Predictions of a model fitted to DFT for materials that may not exist:

bismuthyl fluoride [R-3m, rhombohedral], point defect V(F); ML-HSE06 (remark: further charges may be stable); transition level above valence band (+1/0) 3.4 eV